Q: What does ML-r²SCAN give for CaMg2Al2 (I4/mmm)?
A: The resistivity times mean free path along best axis is 12.4 ×10⁻¹⁶ Ω m².

Task: estimate the ML-r²SCAN result for Mn3Fe9Cu10Ni2 (P-3m1).
Answer: resistivity times mean free path along best axis 9.5 ×10⁻¹⁶ Ω m²

Task: estimate the ML-r²SCAN result for Hf4GeC2Bi (P-6m2).
Answer: resistivity times mean free path along best axis 10.3 ×10⁻¹⁶ Ω m²

Q: What does ML-r²SCAN give for Zr3Fe4Tl4 (Immm)?
A: The resistivity times mean free path along best axis is 17.8 ×10⁻¹⁶ Ω m².

Q: What does ML-r²SCAN give for V3Cr2Ru (P4/mmm)?
A: The resistivity times mean free path along best axis is 10.0 ×10⁻¹⁶ Ω m².

Q: What does ML-r²SCAN give for Pt2MnTb3Ga4 (P-4m2)?
A: The resistivity times mean free path along best axis is 18.3 ×10⁻¹⁶ Ω m².

Task: estimate the ML-r²SCAN+rVV10 result for Bi2Ge3Te6 (R3m).
Answer: resistivity times mean free path along best axis 175 ×10⁻¹⁶ Ω m²

Task: estimate the ML-r²SCAN result for Ba6AgOs2Pt3 (C2/m).
Answer: resistivity times mean free path along best axis 29.7 ×10⁻¹⁶ Ω m²

Q: What does ML-r²SCAN give for TiIrGe (P63mc)?
A: The resistivity times mean free path along best axis is 15.9 ×10⁻¹⁶ Ω m².

Task: estimate the ML-r²SCAN result for BaLa9Ir3 (C2/m).
Answer: resistivity times mean free path along best axis 30.2 ×10⁻¹⁶ Ω m²

Q: What does ML-r²SCAN give for Ni3SnP2 (Cmcm)?
A: The resistivity times mean free path along best axis is 10.8 ×10⁻¹⁶ Ω m².

Q: What does ML-r²SCAN+rVV10 give for GaCuAg2Pd14Se8 (C2)?
A: The resistivity times mean free path along best axis is 24.2 ×10⁻¹⁶ Ω m².